Surrogate-model predictions

Crystal  Theory  Remark  Ideal work of separation [J m⁻²]
TiAl(101) grown on RbDyS2(10-14)  ML-r2SCAN+rVV10  this method failed a lab check: work of separation  1.37